These calculated values have been blurred a little, so none is exact

{"compound": "Ge", "system": "N hopping between interstitial positions, singly negative", "method": "approximate HSE06 hybrid DFT", "remark": "At the lowest form or the saddle a carrier is only weakly bound, and spreads over much of the supercell", "migration barrier for 3D percolation [eV]": 0.42}
{"compound": "AlN", "system": "defect pair of a B-for-Al substitution and a N vacancy (B_Al–V_N)", "method": "approximate HSE06 hybrid DFT", "remark": "B_Al–v_N can rearrange into a lower defect", "binding energy E_b (isolated defects minus complex) for (B_Al-V_N)^{•••} formed from B_Al^{×} + V_N^{•••} [eV]": 2.16}
{"compound": "beta-Si3N4", "space_group": "P63/m", "system": "vacancy of Si next to interstitial O", "method": "approximate HSE06 hybrid DFT", "remark": "the host may rearrange around v_Si–O_i(-6); v_Si–O_i(-6) may not be converged; v_Si–O_i can rearrange into a lower defect; v_Si(-4) may not be converged; v_Si can rearrange into a lower defect; the host may rearrange around O_i(-2)", "binding energy E_b (isolated defects minus complex) for (V_Si-O_i)′′′′′′ formed from V_Si′′′′ + O_i′′ [eV]": -1.74}
{"compound": "monoclinic HfO2", "space_group": "P21/c, no. 14", "system": "defect pair of a La-for-Hf substitution and an O vacancy (La_Hf–V_O)", "method": "approximate HSE06 hybrid DFT", "ε(2+/+) − E_v [eV]": -0.28}
{"compound": "corundum (Al2O3)", "system": "defect pair of a Ga-for-Al substitution and an interstitial H atom (Ga_Al–H_i)", "method": "approximate HSE06 hybrid DFT", "binding energy E_b (isolated defects minus complex) for Fermi energy at mid-gap [eV]": -0.04}
{"compound": "wurtzite ZnO", "space_group": "P63mc", "system": "Ag on Zn's site next to interstitial Li", "method": "approximate HSE06 hybrid DFT", "binding energy E_b (isolated defects minus complex) for (Ag_Zn-Li_i)^{•} formed from Ag_Zn^{×} + Li_i^{•} [eV]": 0.25}
{"compound": "SiC", "space_group": "P63mc", "system": "F migration by the interstitial mechanism, 4H, charge +1", "method": "approximate r2SCAN meta-GGA", "migration energy in the (0 0 1) plane [eV]": 1.35}
{"compound": "α-quartz SiO2", "system": "defect pair of a S-for-O substitution and a Si vacancy (S_O–V_Si)", "method": "approximate HSE06 hybrid DFT", "binding energy E_b (isolated defects minus complex) for Fermi energy at mid-gap [eV]": 6.74}
{"compound": "β-Ga2O3", "system": "defect pair of an In-for-Ga substitution and a Mg-for-Ga substitution (In_Ga–Mg_Ga)", "method": "approximate HSE06 hybrid DFT", "binding energy E_b (isolated defects minus complex) for (In_Ga-Mg_Ga)^{×} formed from In_Ga^{×} + Mg_Ga^{×} [eV]": -0.21}
{"compound": "zircon-type HfSiO4", "system": "defect pair of an Al-for-Si substitution and a B-for-Si substitution (Al_Si–B_Si)", "method": "approximate HSE06 hybrid DFT", "remark": "Al_Si–B_Si can rearrange into a lower defect", "binding energy E_b (isolated defects minus complex) for Fermi energy at the conduction band edge [eV]": -0.32}
{"compound": "GaN", "system": "defect pair of a C-for-N substitution and a Ga interstitial (C_N–Ga_i)", "method": "approximate HSE06 hybrid DFT", "binding energy E_b (isolated defects minus complex) for (C_N-Ga_i)^{••} formed from C_N′ + Ga_i^{•••} [eV]": 1.76}
{"compound": "antiferrodistortive SrTiO3", "system": "defect pair of an Al-for-Ti substitution and a Sr vacancy (Al_Ti–V_Sr)", "method": "approximate HSE06 hybrid DFT", "remark": "sensitive to the host's soft mode; the perfect host can distort, which the reference lacks", "binding energy E_b (isolated defects minus complex) for Fermi energy at mid-gap [eV]": -0.3}
{"compound": "wurtzite BeO", "system": "defect pair of a F-for-O substitution and a Li-for-Be substitution (F_O–Li_Be)", "method": "approximate HSE06 hybrid DFT", "E_c − ε(0/2-) [eV]": 0.88}
{"compound": "garnet Y3Al5O12", "system": "B hopping between interstitial positions, triply positive", "method": "approximate r2SCAN meta-GGA", "migration barrier for 3D percolation [eV]": 1.54}
{"compound": "alpha-quartz GeO2", "space_group": "P3121, no. 152", "system": "defect pair of a F-for-O substitution and a N-for-O substitution (F_O–N_O)", "method": "approximate HSE06 hybrid DFT", "remark": "F_O–N_O(+1) has rearranged away from the named sites", "binding energy E_b (isolated defects minus complex) for (F_O-N_O)^{•} formed from F_O^{•} + N_O^{×} [eV]": 0.34}
{"compound": "molybdenite (MoS2)", "space_group": "P63/mmc, no. 194", "system": "defect pair of a Ti-for-Mo substitution and a Mo vacancy (Ti_Mo–V_Mo)", "method": "approximate HSE06 hybrid DFT", "binding energy E_b (isolated defects minus complex) for Fermi energy at the valence band edge [eV]": 1.02}